monolayer Bi2Te3 on Re(0001) by ML-r2SCAN+rVV10 → unrelaxed work of separation 1.71 J/m²
tantalum disulfide contact to 1L WSi2N4 by ML-r2SCAN+rVV10 → unrelaxed work of separation 0.33 J/m²
ruthenium(11-20) contact to 1L tin monosulfide by ML-r2SCAN+rVV10 → unrelaxed work of separation 4.32 J/m²
titanium diselenide contact to 1L bismuth selenide by ML-r2SCAN+rVV10 → unrelaxed work of separation 0.25 J/m²
magnesium(10-10) contact to 1L WSSe (Se side down) by ML-r2SCAN+rVV10 → unrelaxed work of separation 0.43 J/m²
Td-WTe2 contact to 1L molybdenum diselenide by ML-r2SCAN+rVV10 → unrelaxed work of separation 0.27 J/m²
Nb2CS2 contact to 1L tin monoxide by ML-r2SCAN+rVV10 → unrelaxed work of separation 0.27 J/m²
titanium(10-11) contact to 1L gallium(II) sulfide by ML-r2SCAN+rVV10 → unrelaxed work of separation 6.29 J/m²
silver(111) contact to 1L lead iodide by ML-r2SCAN+rVV10 → unrelaxed work of separation 0.40 J/m²
bismuth(01-12) contact to 1L molybdenum disulfide by ML-r2SCAN+rVV10 → unrelaxed work of separation 0.36 J/m²
monolayer GaS on ZrSiTe by ML-r2SCAN+rVV10 → unrelaxed work of separation 0.24 J/m²
rhodium ditelluride contact to 1L tin monosulfide by ML-r2SCAN+rVV10 → unrelaxed work of separation 0.40 J/m²
CuZn(110) contact to 1L molybdenum diselenide by ML-r2SCAN+rVV10 → unrelaxed work of separation 0.67 J/m²
nickel disilicide (111) contact to 1L molybdenum ditelluride by ML-r2SCAN+rVV10 → unrelaxed work of separation 0.44 J/m²
monolayer PdSe2 on Ru(10-11) by ML-r2SCAN+rVV10 → unrelaxed work of separation 4.43 J/m²
monolayer GaTe on AuIn2(111) by ML-r2SCAN+rVV10 → unrelaxed work of separation 0.33 J/m²
monolayer α-In2Se3 (tetrahedral In down) on Cu(111) by ML-r2SCAN+rVV10 → unrelaxed work of separation 0.70 J/m²
monolayer MoS2 on Sb(01-12) by ML-r2SCAN+rVV10 → unrelaxed work of separation 0.36 J/m²
nickel(100) contact to 1L tin selenide by ML-r2SCAN+rVV10 → unrelaxed work of separation 2.90 J/m²
platinum(111) contact to 1L germanium selenide by ML-r2SCAN+rVV10 → unrelaxed work of separation 2.17 J/m²
monolayer WSi2N4 on Sn(101) by ML-r2SCAN+rVV10 → unrelaxed work of separation 0.29 J/m²
monolayer GaS on PtTe by ML-r2SCAN+rVV10 → unrelaxed work of separation 0.26 J/m²
tin(100) contact to 1L α-In2Se3 (octahedral indium down) by ML-r2SCAN+rVV10 → unrelaxed work of separation 0.46 J/m²
silver(100) contact to 1L α-In2Se3 (octahedral indium down) by ML-r2SCAN+rVV10 → unrelaxed work of separation 0.91 J/m²